Approximate values: calculated results with some random noise added.

If you need the metastable trap depth Ec − Et (0/−) for Y_La-F_O in hexagonal La2O3, approximate HSE06 hybrid DFT gives 0.28 eV.
Going by approximate HSE06 hybrid DFT, the metastable trap depth Ec − Et (−/2−) for Ti_Zr-C_O in monoclinic ZrO2 should be about 2.43 eV.
In the approximate HSE06 hybrid DFT description of H_i-V_Se in ZnSe, the metastable trap depth Ec − Et (0/−) is about 1.09 eV.
For the metastable trap depth Ec − Et (2−/3−) for O_i-Sn_Hf in monoclinic HfO2 (P21/c, no. 14), the approximate HSE06 hybrid DFT value is 1.0 eV.
This section concerns V_As-Si_Ga in GaAs (remark: Si_Ga–v_As can rearrange into a lower defect), whose metastable donor ionization energy (+/0) in approximate HSE06 hybrid DFT is 1.2 eV.
Our approximate HSE06 hybrid DFT estimate of the metastable trap depth Ec − Et (0/−) for P_Te-As_Te in CdTe is about 1.31 eV.
Next is Sc_Hf-Al_Hf in polar orthorhombic HfO2 (Pca21, no. 29), where approximate HSE06 hybrid DFT puts the metastable trap depth Ec − Et (−/2−) at 4.68 eV.
The approximate HSE06 hybrid DFT metastable trap depth Ec − Et (3+/2+) for Li_Ga-As_N in GaN (remark: As_N–Li_Ga(+2) can rearrange into a lower defect; As_N–Li_Ga(+2) has rearranged away from the named sites; As_N–Li_Ga can rearrange into a lower defect) is 3.26 eV.
